Estimated by a model fitted to DFT

Task: estimate the estimated r2SCAN+rVV10 result for cubic Ag(100) grown on hexagonal Ti2GaN(10-11).
Answer: work of separation per unit area 2.05 J/m2

Task: estimate the estimated r2SCAN+rVV10 result for hexagonal Hf(10-10) grown on tetragonal GeO2(100) (remark: this method failed a lab check: work of separation).
Answer: work of separation per unit area 5.5 J/m2

Q: What does estimated r2SCAN+rVV10 give for Fm-3m VN(100) on Pm-3m TmAu(110)?
A: The work of separation per unit area is 2.15 J/m2.

Q: What does estimated r2SCAN+rVV10 give for I4/mmm NbPd3(001) on Pm-3n Cr3Si(100)?
A: The work of separation per unit area is 4.67 J/m2.